orthorhombic ZnSeO3 (zinc selenite) (Pnma) by ML-r2SCAN shifted to the HSE06 gap -> birefringence Δn at 589 nm 0.16